Al$_2$BrH$_5$N$_6$PbS (P2$_1$/c, monoclinic) is known to have a room-temperature ML-estimated electron affinity EA of 3.15 eV.
Pt$_{0.834}$Pb$_{0.264}$Al$_{0.8118}$Ge$_{0.0902}$ is known to have a room-temperature ML-estimated formation enthalpy of -0.98 eV/atom.
Cl$_2$CuN$_3$ is known to have a room-temperature ML-estimated highest phonon frequency of 1510 cm^-1.
Tb$_{1.8}$Sm$_{0.2}$SnS$_5$ is known to have a room-temperature ML-estimated band gap of 2.64 electron-volts.